ML-r2SCAN+rVV10 with HSE06 band edges gives Ir(001) on SrMoO4(001) (scheelite structure) an electron Schottky barrier of 1.40 eV.

ML-r2SCAN+rVV10 predicts that HfN(100) [Fm-3m] with an Y3TaO7(100) [C222_1] overlayer (remark: this method failed a lab check) has a work of interfacial separation of 1.62 J/m².

ML-r2SCAN+rVV10 on a learned potential's paths gives Cd vacancy migration in CdSe (cadmium selenide) (space group P3_221) (ion charge: 2, path: the easiest) a diffusion energy barrier of 0.56 eV.

ML-r2SCAN+rVV10 predicts that GeO2(10-11) [P3_121] with a BaMgF4(010) [Cmc2_1] overlayer (remark: this method failed a lab check) has a work of interfacial separation of 0.76 J/m².

ML-r2SCAN with hybrid band edges gives the La0.7Sm0.3O1.5/GaN insulator-semiconductor interface (remark: a learned potential made the glass; this method failed a lab check; 4f levels left out) a conduction band offset of the insulator with respect to the semiconductor of 1.57 eV.

ML-r2SCAN meta-GGA predicts that Al1 Ba2 Mn1 S5 (space group Pna2_1) has a predicted E_gap of 0.60 eV.

an ML model of a dielectric-dependent hybrid+SOC predicts that PbHfO3/Ba0.5Sr0.5ZrO3 on SrTiO3(001) (remark: this method failed a lab check) has a conduction band offset of the second layer with respect to the first layer of 1.17 eV.

an ML model of a dielectric-dependent hybrid+SOC predicts that the LaScO3/PbTi0.5Sn0.5O3 heterojunction on KNbO3(001) (remark: this method failed a lab check) has a valence band offset of the first layer with respect to the second layer of -0.84 eV.

ML-HSE06 hybrid DFT gives Cu2 Rh2 S6 Sn1 (space group C2/m) a predicted E_gap of 1.36 eV.

ML-r2SCAN+rVV10 with HSE06 band edges predicts that MoSSe monolayer (S side down) contacted by Al(110) (remark: this method failed a lab check) has an electron Schottky barrier of 0.27 eV.

ML-HSE06 hybrid DFT gives Au1 Rh1 S2 (space group R-3m) a predicted E_gap of 1.63 eV.

ML-r2SCAN with HSE06's shift predicts that gallium-antimony-selenium glass (57 at.% Ga, 12 at.% Sb and 31 at.% Se) (remark: a learned potential made the glass; this method failed a lab check) has a predicted optical gap E_opt from Tauc extrapolation of 0.74 eV.

ML-r2SCAN+rVV10 with HSE06 band edges gives Fm-3m ErSb(100) on R-3c GaF3(01-12) (remark: this method failed a lab check; 4f levels left out) an electron Schottky barrier of 0.79 eV.

ML-r2SCAN meta-GGA gives Cs2 F6 Rh1 (space group I4/mmm) (remark: without LO-TO splitting) a top zone-centre optical mode of 609 cm-1.

ML-r2SCAN meta-GGA gives the (0 6 1) surface plane of Cu2 Th2 Tl1 (space group Cmmm) a surface energy γ of 1.20 J/m².

ML-HSE06 hybrid DFT gives the (2 0 -1) surface plane of Al4 Hf1 O8 (space group C2/m) (from the bulk band edges) an ionization energy of 10.13 eV.

ML-r2SCAN+rVV10 with HSE06 band edges predicts that Fm-3m Au(111) on F-43m BAs(110) (remark: this method failed a lab check) has an electron Schottky barrier of 1.34 eV.

ML-HSE06, on the structure from r2SCAN predicts that Ir1 O6 Ti2 (space group P4_2/mnm) has a high-frequency dielectric constant of 7.81.

ML-r2SCAN meta-GGA gives Na3Li4GaCl9 (space group P1) an ε_∞ (r2SCAN) of 2.65.

ML-r2SCAN with HSE06 band edges gives an O interstitial in Ca1 Na1 Nb1 O4 (space group Cmcm) (remark: further charges may be stable) a charge-state transition level (1+/0) referenced to the VBM of 0.95 eV.

ML-r2SCAN with HSE06 band edges gives Al on Ge's site in BaGe2O5 (space group Cmce) (remark: further charges may be stable) a charge-state transition level (0/1-) referenced to the VBM of 1.47 eV.

ML-r2SCAN+rVV10 with HSE06 band edges gives h-BN monolayer contacted by TiN(110) (remark: this method failed a lab check) an electron Schottky barrier of 1.42 eV.

ML-HSE06 hybrid DFT predicts that F substituting for Se in ordered CdSe0.75S0.25 (space group Pmn2_1) (remark: further charges may be stable) has a charge-state transition level (1+/0) referenced to the VBM of 1.72 eV.

ML-r2SCAN meta-GGA gives Ag1 Au6 Ni2 Pt3 Y6 (space group P2_1/m) a shear elastic modulus of 35.9 GPa.